Formula, Symmetry, Functional, Remark, Highest Γ-point phonon frequency [1/cm]
Li2MoTe3, P-1, ML-r2SCAN, without LO-TO splitting, 339
BaCaMnTe3, Cmcm, ML-r²SCAN+rVV10, without LO-TO splitting, 218
C8H15NO2, P-1, ML-r2SCAN, without LO-TO splitting, 3148
Al4GaCu3Bi4O15, Pm, ML-r²SCAN+U, without LO-TO splitting, 794